1. hexagonal Hf5Sn3C in P63/mcm: ML-r2SCAN meta-GGA ε_2 at 633 nm 19
2. orthorhombic Mg5Ni2Ag2Ru in Pmm2: ML-r2SCAN meta-GGA ε_2 at 633 nm 16
3. rhombohedral Ti12Ir3Sb in R-3m: ML-r2SCAN meta-GGA ε_2 at 633 nm 25
4. tetragonal ordered YZr1.2Ti0.8Sc2 in P4/mbm: ML-r2SCAN meta-GGA ε_2 at 633 nm 18
5. hexagonal SrSc3 in P-6m2: ML-r2SCAN meta-GGA ε_2 at 633 nm 18
6. La15Er3Mg2Nb18Ru2 in Cm: ML-r2SCAN meta-GGA ε_2 at 633 nm 24
7. tetragonal Sc3NiAl2 in P4/mmm: ML-r2SCAN meta-GGA ε_2 at 633 nm 22
8. trigonal TaZrRu in P3m1: ML-r2SCAN meta-GGA ε_2 at 633 nm 31
9. orthorhombic Y9GaCo3Si6 in Pbcm: ML-r2SCAN meta-GGA ε_2 at 633 nm 18
10. monoclinic ThMg3SiIr3PdAu in C2/m: ML-r2SCAN meta-GGA ε_2 at 633 nm 19
11. hexagonal Ti4InSnC2 in P-6m2: ML-r2SCAN meta-GGA ε_2 at 633 nm 19
12. orthorhombic Sr6ZrEr5 in Cmmm: ML-r2SCAN meta-GGA ε_2 at 633 nm 12
13. tetragonal Hf3NiZn2 in P4/mmm: ML-r2SCAN meta-GGA ε_2 at 633 nm 23
14. orthorhombic Ba5Mg7Ag4Ge4Pt5 in Amm2: ML-r2SCAN meta-GGA ε_2 at 633 nm 14
15. Sr8La16Ag21Au3 in P4/mmm: ML-r2SCAN meta-GGA ε_2 at 633 nm 11
16. Al2In8Ga4GeB3 in P3m1: ML-r2SCAN meta-GGA ε_2 at 633 nm 26
17. tetragonal YMg12 in P42/nmc: ML-r2SCAN meta-GGA ε_2 at 633 nm 20
18. tetragonal La2BeIn in P4/mmm: ML-r2SCAN meta-GGA ε_2 at 633 nm 23
19. orthorhombic Sr3Y3BPdRh24 in Pca21: ML-r2SCAN meta-GGA ε_2 at 633 nm 24
20. tetragonal RhW3Pt2 in P4/mmm: ML-r2SCAN meta-GGA ε_2 at 633 nm 34
21. rhombohedral HfSc2C in R-3m: ML-r2SCAN meta-GGA ε_2 at 633 nm 12
22. orthorhombic Sc2GaN in Cmcm: ML-r2SCAN meta-GGA ε_2 at 633 nm 14
23. Sr2PtScO6 in Fm-3m: ML-r2SCAN meta-GGA ε_2 at 633 nm 0
24. Sr6Al3PtRh5Au3 in I4mm: ML-r2SCAN meta-GGA ε_2 at 633 nm 14